Task: estimate the ML-r2SCAN result for monoclinic Ba8PdAgAu2 [No. 10].
Answer: hyperbolic bandwidth 0.000 eV